1. a-In₀.₇₂Sn₀.₂₂Zn₀.₀₆O₁.₅₈: ML-r2SCAN+rVV10 (remark: a learned potential made the glass) energy of formation -1.76 eV atom⁻¹
2. a-Ta₀.₉₄Ti₀.₀₄Hf₀.₀₂O₂.₄₇: ML-r2SCAN+rVV10 (remark: a learned potential made the glass) energy of formation -3.05 eV atom⁻¹